README: all listed values are machine-learned estimates of what the stated method would give and should not be cited as calculations or measurements. Some random noise has been added.

Checked the ML-predicted hybrid DFT (HSE06) binding energy (positive if they attract) (between neutral defects) for the complex formed by substitutional N on the O site and Hf at an interstitial site (N_{O}–Hf_{i}) in B1 magnesium oxide and got about 5.7 eV.
[ML-predicted hybrid DFT (HSE06)] The sequential binding energy (energy with which the preformed neutral cluster holds one further neutral interstitial) for the defect in diamond cubic Si (Fd-3m) made by adding interstitial O to a vacancy whose nearest neighbours include four S is 1.5 eV.
For reference, the ML-predicted hybrid DFT (HSE06) binding energy (positive if they attract) (between neutral defects) for the (N(Si) + Mo(i)) complex in diamond cubic silicon is about 2.0 eV.
The ML-predicted hybrid DFT (HSE06) prediction for the binding energy E_b for neutral pair from neutral constituents (positive means attraction) of a nearest-neighbor Pd_Cu–Si_Cu pair in dicopper oxide (Pn-3m, cubic) is 2.23 eV.
For an interface between ScPt (relaxed from COD 1523662) and SiGe(100) containing Pd at an interstitial site (remark: an idealized interface), the bulk-to-interface transfer energy (dopant energy at the best interface site minus that in the semiconductor) at the ML-predicted DFT (r2SCAN) level of theory is about -1.34 eV.
Within ML-predicted hybrid DFT (HSE06), the binding energy Eb for neutral defects (energy released on pairing) for the Li_{B}–N_{i} center in c-BN comes to 2.0 eV.
Result for a Pd interstitial defect paired with a F interstitial defect (Pd_i–F_i) in rutile titanium dioxide (P42/mnm, #136), ML-predicted hybrid DFT (HSE06) level, complex binding energy (neutral pair from neutral constituents, positive means attraction): about 3.08 eV.
The ML-predicted hybrid DFT (HSE06) value of the binding energy (positive if they attract) (between neutral defects) for a S-site vacancy complexed with an O interstitial in cubic ZnS is about 5.8 eV.
ML-predicted hybrid DFT (HSE06) association energy for neutral defects (positive = bound) for a Re–Sc defect pair (ReGe–ScSi) in zinc-blende Si0.5Ge0.5 (F-43m, alloy in an ordered configuration): 1.7 eV.
In the case of a single Ni interstitial sitting between the Cr (bcc) film and the SiGe(100) surface (remark: an idealized interface), the segregation energy (negative when the best interface site is more stable than a site inside the semiconductor) from ML-predicted DFT (r2SCAN) is -1.38 eV.
Using ML-predicted DFT (r2SCAN), we find that the relaxed film-substrate work of separation for the Rh(111)/Hf-terminated SrHfO3(101) (orthorhombic perovskite structure) interface with H impurities at 4.5e14 cm⁻² (remark: not checked against measurements) is 0.7 J m⁻².
The predicted binding energy E_b for neutral defects (> 0 is attractive) for a pair made of a Ca-for-Zn substitution and a Pd-for-Zn substitution in Te1 Zn1, using ML-predicted hybrid DFT (HSE06), is 0.72 eV.
